Estimates, from a fitted model

Columns: ML-estimated bulk modulus [gigapascals]; ML-estimated formation enthalpy [eV/atom]; ML-estimated average atomic volume [Å³ per atom]
SrAs2 | 41.6 -0.82 25.9
Mn3Ce2Ge5 | 89 -0.57 18.47
InAl3O | 78 -0.75 17.49
Eu3Ge2As4 | 47.5 -0.94 25.7
ZnGeO3 | 195 -1.94 10.09
BrHO3 | 17.3 -0.25 12.95
GePBr7O | 8.9 -0.75 32.1
Fe0.9Ni0.1 | 146 -0.01 11.92
InO | 93 -1.59 17.51
MnH2PdO5 | 102 -1.11 9.09
SnTa2C | 205 -0.45 15.37
V5As6 | 117 -0.52 15.57
Bi12Zn4La | 46.7 -0.16 29.1
SmNa3Te3 (P2_13, cubic) | 23.9 -1.28 31.8
B0.5C0.5N0.67 | 46.5 -0.45 10.90
CuGeS3 | 34.0 -0.41 20.7